ML estimates for real and hypothetical materials

With ML-r2SCAN, we obtain for Ca5In6La10Mo3 [P2/c, no. 13] a reflectance (λ = 550 nm) of 55.7 %.
With ML-r2SCAN, we obtain for PdPtSn2 [C2/m, no. 12] a reflectance (λ = 550 nm) of 59.0 %.
With ML-r2SCAN, we obtain for Sc2Ni3Sn2 [R3m] a reflectance (λ = 550 nm) of 45.3 %.
Calculations on AuMgZn12 [Immm, no. 71] with ML-r2SCAN yield a reflectance (λ = 550 nm) of 80.9 %.
With ML-r2SCAN, we obtain for Au2Cu3Pt4 [P-3m1, no. 164] a reflectance (λ = 550 nm) of 63.9 %.
With ML-r2SCAN, we obtain for Al3In2La [P42/mmc, no. 131] a reflectance (λ = 550 nm) of 68.8 %.
With ML-r2SCAN, we obtain for Ga11IrSr [C2/m, no. 12] a reflectance (λ = 550 nm) of 70.7 %.
Calculations on Cr5Te2 [C2/c] with ML-r2SCAN yield a reflectance (λ = 550 nm) of 45.2 %.
With ML-r2SCAN, we obtain for Co4GaMn8Ti3 [P4/mmm, no. 123] a reflectance (λ = 550 nm) of 53.3 %.
With ML-r2SCAN, we obtain for ordered GaSb3Te0.5S1.5 [P4/mmm, no. 123] a reflectance (λ = 550 nm) of 58.0 %.
Calculations on Cu8Sn [I4/mmm, no. 139] with ML-r2SCAN yield a reflectance (λ = 550 nm) of 63.8 %.
With ML-r²SCAN+rVV10, we obtain for La6Sb2Se3Si [C2/m, no. 12] a reflectance (λ = 550 nm) of 28.5 %.